Machine-learning estimates, not calculations

Q: What does ML-predicted HSE06 give for the Si-on-Hf substitution and a single In atom replacing Hf on neighbouring sites in polar orthorhombic HfO2?
A: The fixed-charge binding energy (q = +2) is 0.42 eV.

Q: What does estimated HSE06 give for an extra Cu atom between lattice sites and interstitial O side by side in α-Al2O3 (space group R-3c) (remark: shallow levels aren't counted)?
A: The energy of the 0/-1 transition above the valence band top is 4 eV.

Q: What does ML-estimated HSE06 give for a complex of the carbon vacancy and a silicon atom at an interstitial site in 4H-SiC?
A: The binding energy of the complex formed via v_C(0) + Si_i(0) → v_C–Si_i(0) is 5.67 eV.